Machine-learning estimates, not calculations

ML-estimated HSE06 predicts that P substituting for Al adjacent to Sn occupying one Al site in wurtzite AlN has a binding energy for all-neutral constituents of 1.02 eV.
ML-predicted HSE06 predicts that the Ca_La-F_i pair in rhombohedral LaAlO3 (remark: shallow levels aren't counted) has a -1/-2 ionization level above the VBM of 1.22 eV.
ML-predicted HSE06 gives silicon in place of one gallium atom paired with a nitrogen atom at an interstitial site in CuAu-I ordered InGaAs2 (space group P-4m2) (an ordered alloy) (remark: shallow levels aren't counted) an energy of the +1/0 transition above the valence band top of 0.02 eV.
surrogate HSE06 predicts that Sn in place of one B atom paired with Sr replacing a B atom in bulk hexagonal BN (remark: shallow levels aren't counted) has a ε(+2/+1) − E_V of 0.82 eV.
ML-r2SCAN predicts that the +2 state of interstitially diffusing Mn in GaP (space group F-43m) (zinc-blende) has an energy barrier for diffusion (excluding formation) of 0.83 eV.
ML-HSE06 gives the nearest-neighbour pair of the K-on-Sn substitution and the Al_Sn substitutional defect in α-SnO (space group P4/nmm) (remark: shallow levels aren't counted) a position of the 0/-2 level above the VBM of 0.56 eV.
ML-estimated HSE06 gives Ge on the Si sublattice next to substitutional Pt on the Si site in Si-I (remark: shallow levels aren't counted) a thermodynamic charge transition level (+1/0) from the valence band of 0.34 eV.
ML-predicted HSE06 predicts that a Li atom occupying a Ga site beside F at an As site in zinc-blende GaAs (remark: shallow levels aren't counted) has a 0/-2 level, VBM-referenced of 1.25 eV.
surrogate HSE06 gives the S-on-N substitution with one Ba atom in place of a host Si atom as its nearest neighbour in sinoite (Si2N2O) a neutral binding energy of 5.18 eV.
ML-HSE06 gives oxygen substituting for nitrogen paired with phosphorus on the nitrogen site in β-Si3N4 an association energy for O_N(+1) + P_N(0) → O_N–P_N(+1) of 0.17 eV.
estimated HSE06 predicts that the nearest-neighbour configuration of a single Zr atom replacing Be and a vacant O site in wurtzite BeO has an association energy for Zr_Be(0) + v_O(-1) → Zr_Be–v_O(-1) of 5.17 eV.
ML-estimated HSE06 gives a complex of a carbon atom occupying an indium site and an extra, interstitial manganese atom in zinc-blende InP a charge-conserving binding energy for C_In(+1) + Mn_i(0) → C_In–Mn_i(+1) of 1.02 eV.
ML-HSE06 predicts that Sc substituting for Si as a nearest neighbour of Sb on the Si sublattice in zircon, ZrSiO4 has an energy lowering upon pairing, Sb_Si(+1) + Sc_Si(+1) → Sb_Si–Sc_Si(+2) of -0.09 eV.
ML-predicted r2SCAN gives the +2 state of the interstitial Sr atom in hafnon, HfSiO4 an activation energy for migration of 0.4 eV.
ML-predicted HSE06 predicts that Zr on La's site next to interstitial Co in hexagonal La2O3 (remark: shallow levels aren't counted) has a ε(-1/-2) measured down from the conduction band edge of 0.4 eV.
ML-predicted HSE06 gives interstitial Mn next to interstitial Ni in diamond (C) a binding energy at E_F = the conduction band's bottom of 2.27 eV.